# A fitted model's guesses for possibly hypothetical materials (not simulated directly)

P-62m TaN(10-11) on Pn-3m Cu2O(111) was studied in ML-r2SCAN+rVV10 with HSE06 band edges (remark: this method failed a lab check), where its Schottky barrier to the conduction band equals 0.75 eV.

Fr5Cs10GeC2Br12 [P-6m2, No. 187] was studied in ML-HSE06, where its predicted band gap Eg equals 1.11 eV.

Within ML-r2SCAN, Ho3O4Cl [Cmcm, No. 63] (remark: without LO-TO splitting) is found to have a maximum zone-center phonon frequency (no LO-TO splitting) of 623 1/cm.

Within ML-r2SCAN+rVV10, a dilute Na solute in indium [C2/m, No. 12] is found to have a heat of solution with respect to the pure elemental solute of -0.16 eV.